## tetragonal IrGe [P4/mmm], (201) face
ML-r2SCAN results
work function: 4.77 eV